Surrogate-model predictions

crystal  symmetry  case  theory  remark  result
zinc-blende GaAs  F-43m  complex of the Ta-on-Ga substitution and B substituting for Ga at nearest-neighbour separation  ML-predicted HSE06  shallow levels aren't counted  +2/+1 charge-state transition energy above the VBM 0.57 eV
zinc-blende SiGe  -  carbon atom occupying a silicon site paired with sulfur on the silicon site, an ordered alloy  estimated HSE06  shallow levels aren't counted  ε(+1/0) referenced to the valence band edge 0.69 eV
beta-Ga2O3  C2/m  nearest-neighbour pair of a single Mo atom replacing Ga and Na at an interstitial site  ML-HSE06  shallow levels aren't counted  +4/+3 charge-state transition energy above the VBM 1.01 eV
monoclinic HfO2  P21/c  single Li atom replacing Hf and interstitial Ni on neighbouring sites  surrogate HSE06  shallow levels aren't counted  thermodynamic charge transition level (+2/+1) from the valence band 0.93 eV
α-Al2O3  -  Sn atom occupying an Al site paired with an extra, interstitial H atom  estimated HSE06  shallow levels aren't counted  ε(+2/0) − E_V 4.45 eV
CaF2  Fm-3m  one N atom in place of a host F atom adjacent to the V_Ca defect  ML-HSE06  shallow levels aren't counted  transition level above valence band (-3/-4) 5.99 eV
zinc-blende InP  F-43m  nearest-neighbor pair of a vacant P site and Mo in place of one In atom  estimated HSE06  shallow levels aren't counted  +3/+2 ionization level above the VBM 0.04 eV
baddeleyite (ZrO2)  -  Al on Zr's site next to C on Zr's site  ML-predicted HSE06  shallow levels aren't counted  +3/+2 charge-state transition energy above the VBM 0.47 eV
rutile GeO2  P42/mnm  interstitial Be next to interstitial Cr  ML-estimated HSE06  shallow levels aren't counted  energy of the +3/+2 transition above the valence band top 2.16 eV
CuAu-I ordered InGaAs2  -  substitutional Ta on the In sublattice beside Hf substituting for In, an ordered alloy  ML-predicted HSE06  shallow levels aren't counted  ε(+2/+1) referenced to the valence band edge 0.31 eV
diamond-cubic Ge  Fd-3m  Bi-on-Ge substitution adjacent to Pd on the Ge sublattice  ML-estimated HSE06  shallow levels aren't counted  transition level above valence band (0/-1) 0.37 eV
wurtzite AlN  P63mc  extra Li atom between lattice sites and S at a site normally held by N on neighbouring sites  ML-predicted HSE06  shallow levels aren't counted  (+1/0) level measured from the valence band maximum 4.73 eV